Surrogate-model predictions

{"compound": "CuAu-I ordered As2GaIn", "system": "calcium incorporated on the gallium sublattice paired with cadmium incorporated on the gallium sublattice (Ca_Ga–Cd_Ga), an ordered alloy", "method": "ML-HSE06 hybrid DFT", "binding energy (positive if they attract) (Ca_Ga(-1) + Cd_Ga(-1) → Ca_Ga–Cd_Ga(-2)) [eV]": -0.37}